Values estimated by a neural network.

BaHfZn2Ge4Pt2Au2 (Imm2) by ML-DFT-r2SCAN => colour CIELAB (L*) 77.2
MnPd4Pt6Rh14 (P31m) by ML-DFT-r2SCAN => colour CIELAB (L*) 90.0
Ti8Al2Zn4AgRh10 (P3) by ML-DFT-r2SCAN => colour CIELAB (L*) 77.5
LaPtIr6 (P4/mmm) by ML-DFT-r2SCAN => colour CIELAB (L*) 84.9
ErKPb (P63mc) by ML-DFT-r2SCAN => colour CIELAB (L*) 74.6
SrNiAu11 (C2/m) by ML-DFT-r2SCAN => colour CIELAB (L*) 81.8
SmCu2Sn2 (P4/nmm) by ML-DFT-r2SCAN => colour CIELAB (L*) 79.0
Y5InRh4 (P4/mmm) by ML-DFT-r2SCAN => colour CIELAB (L*) 71.7